Surrogate-model predictions

ML-estimated HSE06 gives a complex of Ag substituting for Si and interstitial Cu in diamond cubic Si (remark: shallow levels aren't counted) a E_C − ε(+1/0) of 0.73 eV.

ML-HSE06 predicts that a complex of rhenium replacing a gallium atom and interstitial gallium in wurtzite GaN in P63mc has a binding energy, neutral complex from neutral partners of 2.62 eV.

ML-estimated r2SCAN gives the K interstitial in charge state +1 in Ge in Fd-3m (diamond-cubic) a migration energy of 1.34 eV.

ML-estimated r2SCAN predicts that selenium migration by the interstitial mechanism in Si3N4 in P63/m (β-phase, charge +2) has a long-range migration barrier of 0.3 eV.

estimated HSE06 predicts that a complex of Be in place of one Ga atom and Cd in place of one Ga atom in zinc-blende GaP has a binding energy in the neutral charge state of -0.29 eV.

ML-predicted HSE06 gives Fe at a site normally held by Al immediately neighbouring Mo occupying one Al site in wurtzite AlN a binding energy for E_F pinned at mid-gap of 0.21 eV.

ML-HSE06 predicts that a complex of interstitial Mn and interstitial Ni in 3C-SiC (remark: shallow levels aren't counted) has a transition level above valence band (+3/+2) of 0.18 eV.

ML-predicted HSE06 gives a Si atom occupying an O site beside Al replacing a Ga atom in β-Ga2O3 in C2/m a complex binding energy, Al_Ga(0) + Si_O(+5) → Al_Ga–Si_O(+5) of 0.22 eV.

ML-HSE06 gives S(i) with charge +2 in SiGe, ordered as zinc blende (the real alloy is random) an energy barrier for diffusion (excluding formation) of 1.47 eV.

ML-predicted HSE06 predicts that the nearest-neighbour configuration of the W_Zr substitutional defect and a single Sr atom replacing Zr in monoclinic ZrO2 in P21/c has a reaction energy gain for Sr_Zr(-2) + W_Zr(0) → Sr_Zr–W_Zr(-2) of 0.18 eV.

ML-predicted HSE06 gives a complex of Cd on the Al site and La replacing an Al atom in zinc-blende AlAs in F-43m (remark: shallow levels aren't counted) a transition level above valence band (0/-1) of 0.14 eV.

ML-HSE06 predicts that the first-neighbour pair formed by one Cr atom in an interstitial position and a single As atom replacing O in monoclinic HfO2 has a binding energy of the complex formed via As_O(-1) + Cr_i(+2) → As_O–Cr_i(+1) of 1.55 eV.

ML-HSE06 gives the Cl_N-H_i pair in hexagonal BN (remark: shallow levels aren't counted) a ε(+1/-1) above the valence band maximum of 5.21 eV.

surrogate HSE06 gives the nearest-neighbour configuration of substitutional Ti on the Zr site and an interstitial H atom in ZrSiO4 in I41/amd an energy lowering upon pairing, Ti_Zr(-1) + H_i(+1) → Ti_Zr–H_i(0) of 0.78 eV.

ML-predicted HSE06 predicts that Ge at an In site next to a La atom occupying an In site in bixbyite In2O3 has a complex binding energy for total charge +1 of 0.2 eV.

ML-predicted HSE06 gives a nearest-neighbor pair of a Li interstitial and Ta replacing a B atom in zinc-blende BAs a reaction energy gain for Ta_B(+1) + Li_i(+1) → Ta_B–Li_i(+2) of -0.07 eV.

estimated HSE06 gives mobile interstitial Mn carrying total charge +3 in Al2O3 in C2/m (θ-phase) a rate-limiting migration barrier of 0.96 eV.

surrogate HSE06 predicts that the first-neighbour pair formed by the Re_Hf substitutional defect and one As atom in place of a host Zr atom in HfZrO4 in Pc (an ordered alloy) has a binding energy for all-neutral constituents of 1.06 eV.

ML-HSE06 gives Lu on Ge's site next to P on O's site in rutile GeO2 in P42/mnm a binding energy (attraction positive) for Lu_Ge(-1) + P_O(+5) → Lu_Ge–P_O(+4) of 2.8 eV.

ML-r2SCAN predicts that S(i) carrying total charge +2 in BeO (wurtzite) has an energy barrier for diffusion (excluding formation) of 2.05 eV.

estimated HSE06 gives Be on Si's site next to La on Si's site in HfSiO4 in I41/amd (remark: shallow levels aren't counted) a transition level below conduction band (-1/-2) of 4.88 eV.

ML-estimated r2SCAN predicts that Sn(Zn) diffusing via V(Zn) with charge -2 in ZnTe (zinc-blende) has a hopping barrier for long-range diffusion of 1.47 eV.

estimated r2SCAN gives the 0 state of interstitial O in MoS2 in P63/mmc (bulk 2H) a rate-limiting migration barrier of 1.42 eV.

ML-HSE06 predicts that the +1 state of mobile interstitial In in ZnO in P63mc (wurtzite) has a migration barrier of 0.89 eV.